Surrogate-model predictions for real and hypothetical materials:

amorphous Si75Y25 oxynitride with 37% N was studied in ML-DFT-HSE06 (remark: a learned potential made the glass), where its estimated band gap including tail states equals 4.5 eV.

Within ML-DFT-r2SCAN, La0.56Al0.26Ge0.18Ox glass (remark: a learned potential made the glass) is found to have a formation energy of -3.3 eV atom⁻¹.

the Ta(In) alloy at 550 K was studied in ML-DFT-r2SCAN, where its grain-boundary segregation free energy ΔG_seg equals -0.4 eV.

Within ML-DFT-r2SCAN, CdSe(10-10) with a Nb6C5 overlayer is found to have a specific interface energy γi of 1.0 J/m2.

Within ML-r²SCAN+rVV10, WC(10-10)/NiGe(001) (remark: this method failed a lab check) is found to have an interface separation energy of 2.9 J/m2.

Within ML-r²SCAN+rVV10, BaI2(100)/KN3(112) (remark: this method failed a lab check) is found to have an interface separation energy of 0.3 J/m2.

Within ML-r²SCAN+rVV10 with HSE06 band edges, hexagonal MoS2(0001) deposited on AgAuF4(100) is found to have a VBM of MoS2 relative to AgAuF4 of 1.6 eV.

HfGaZrOx glass (Hf:Ga:Zr = 77:17:6) was studied in ML-r²SCAN with HSE06's shift (remark: a learned potential made the glass; this method failed a lab check), where its estimated Tauc gap equals 5.3 eV.

Within an ML model of a learned potential, Si-Al-Y-O-N glass (cation ratio Si:Al:Y = 61:21:18, N/(N+O) = 0.06) is found to have a dens. of 2.9 g/cm^3.

IrO2 on Ge(001) was studied in ML-r²SCAN with HSE06 band edges (remark: this method failed a lab check), where its Schottky barrier Φn equals 0.5 eV.

the W2CuO6 (02-27) surface (space group R32, No. 155) was studied in ML-DFT-r2SCAN, where its surface energy per unit area equals 0.9 J/m2.

TiPdBaSe3 (space group Pnma, No. 62) was studied in ML-r²SCAN+rVV10, where its estimated bandgap energy equals 0.0 eV.

Sr on AlAs(110) was studied in ML-DFT-r2SCAN, where its specific interface energy γi equals -1.7 J/m2.

Se vacancy in Li2CdSnSeS3 (space group Cm) (in the growth that favours it most) was studied in ML-r²SCAN+rVV10 with HSE06 band edges (remark: further charges may be stable), where its midgap formation energy equals 1.4 eV.

Within an ML model of a dielectric-dependent hybrid + spin-orbit coupling, the interface of NaTaxNb1−xO3 (x = 0.5) with BaxPb1−xHfO3 (x = 0.5), coherently strained to (001)-oriented SrTiO3 (remark: this method failed a lab check) is found to have a CBM of Ba0.5Pb0.5HfO3 relative to NaTa0.5Nb0.5O3 of 0.7 eV.

PtIrTbP2 (space group P4/nmm, No. 129) was studied in ML-DFT-r2SCAN, where its plasma energy ħω_p equals 3.9 eV.

Within ML-DFT-r2SCAN, the crystalline Ti3Pt–a-ZrO2 interface (remark: a learned potential made the glass; this method failed a lab check) is found to have an effective work function (EWF) of 3.7 eV.

Within ML-r²SCAN+rVV10, HfO2(001) (baddeleyite type) with a Pt3Sn(111) overlayer (remark: this method failed a lab check) is found to have a work of interfacial separation per unit area of 1.1 J/m2.

Within ML-HSE06 + spin-orbit coupling, the interface of MgxZn1−xO (x = 0.1875) with AlxGa1−xN (x = 0.25), coherently strained to (10−10)-oriented GaN (remark: this method failed a lab check) is found to have a VBM of Mg0.1875Zn0.8125O relative to Al0.25Ga0.75N of 0.1 eV.

Mg0.49Si0.47Ti0.04Ox glass was studied in ML-DFT-r2SCAN (remark: a learned potential made the glass), where its estimated band gap including tail states equals 3.6 eV.

Within ML-DFT-r2SCAN, CsNaCO3 (space group Ibca) is found to have an estimated bandgap energy of 4.7 eV.

PtGa6Al2YSr4 (space group P3m1, No. 156) was studied in ML-DFT-r2SCAN, where its estimated bandgap energy equals 0.0 eV.

Within ML-r²SCAN with HSE06 band edges, As incorporated on the S sublattice (AsS) in IrSbS (space group Pbca, No. 61) (growth conditions giving the lowest defect formation energy) (remark: further charges may be stable) is found to have a midgap formation energy of 0.5 eV.

Zn–Si–Se–S glass (37 at.% Zn, 10 at.% Si, 46 at.% Se and 7 at.% S) was studied in ML-r²SCAN with HSE06's shift (remark: a learned potential made the glass; this method failed a lab check), where its estimated Tauc gap equals 2.2 eV.

Al7O2Br17 (space group C2) was studied in ML-DFT-r2SCAN, where its electronic contribution to the dielectric constant from r2SCAN equals 3.0.

W–Ta–B glass (47 at.% W, 5 at.% Ta and 48 at.% B) was studied in ML-DFT-r2SCAN (remark: a learned potential made the glass; the modulus is about 15% above a fully relaxed glass's), where its Young's modulus (Y) equals 307 GPa.

La2Sn3PbO11 (space group R3) was studied in ML-r²SCAN, quasi-harmonic to first order, where its mean linear thermal expansion coefficient at room temperature from r2SCAN equals 6 10⁻⁶/K.

Within ML-r²SCAN+rVV10, BeRb2SiTe4 (space group I-42m, No. 121) is found to have a hole effective mass of 0.8 m_e.

Within ML-r²SCAN on a learned potential's paths, Ca migration by the vacancy mechanism in CaRu2Ga2 (space group I4/mmm) (path: the easiest) is found to have a migration energy of 1.6 eV.

Ir3In on amorphous ZrO2 was studied in ML-DFT-r2SCAN (remark: a learned potential made the glass), where its work of separation W_sep without relaxation equals 1.2 J/m2.

SnAs2S6 (space group R3, No. 146) was studied in ML-DFT-HSE06, where its ε_inf equals 6.4.

Mg0.7Si0.15Al0.15Ox glass was studied in ML-DFT-r2SCAN (remark: a learned potential made the glass), where its formation energy equals -2.9 eV atom⁻¹.